Read every value below as a machine-learned estimate of what the stated method would give, not as a calculation or measurement. Some random noise has been added.

ML-estimated DFT-HSE06 puts the binding energy for the first-neighbour pair formed by a single Li adatom and the Mo_W substitutional defect in single-layer tungsten disulfide (remark: all defects neutral) at about 1.62 eV.
Question: For the tantalum(110)-on-molybdenum disilicide (001) interface carrying F at an areal density of 6.5 nm^-2 (remark: this method has passed no lab check, and failed one on pairs that react), what is the interfacial work of separation in ML-estimated r²SCAN+rVV10? Answer: 1.24 J m-2.
The ML-estimated DFT-HSE06 number for the pair binding energy (neutral defects, energy released on pairing) of an interstitial Nb atom adjacent to O on a lattice site in α-Ge is 3.14 eV.
In this work, the pair binding energy (neutral pair from neutral constituents, positive means attraction) for the P$_{Ge}$-F$_{i}$ associate in zinc-blende Si$_{0.5}$Ge$_{0.5}$ (compositionally ordered alloy) at the ML-estimated DFT-HSE06 level is 1.59 eV.
Q: What is the ML-estimated DFT-HSE06 incremental binding energy (separate cluster and interstitial minus the combined complex, all neutral) for Ge containing the Al_i defect attached to the vacancy-centred B4V cluster? A: 5.29 eV.
For N on C's site next to interstitial Mn in 3C-SiC (F-43m), the pair binding energy (positive if bound) for neutral defects at the ML-estimated DFT-HSE06 level of theory is 0.93 eV.
Method: ML-estimated r²SCAN+rVV10; property: work of adhesion (energy per area to part the interface into relaxed surfaces, leaving the impurity where the energy is lower); structure: the gallium(010)/magnesium fluoride (110) junction incorporating 8.4e14 atoms/cm² of F (remark: this method failed a lab check: a work of adhesion's change between two substrates); value: 1.16 J m-2.
The ML-estimated DFT-r2SCAN prediction for the relaxed film-substrate work of separation of nickel(001) bonded to β-gallia-structured gallium oxide (010) with 5.1 atoms of Cl per square nanometre in between (remark: not checked against measurements) is 0.13 J m-2.
Here the separation energy per unit area (after relaxation, impurity kept on the side that minimizes the energy) for osmium(0001) bonded to tetragonal zirconia-structured zirconia(101) with P at a coverage of 0.86 ML in between (remark: not checked against measurements) is given by ML-estimated DFT-r2SCAN as 0.06 J m-2.
